AlYF6 (R-3)
functional: ML-DFT-r2SCAN
estimated least direct gap: 8.3 eV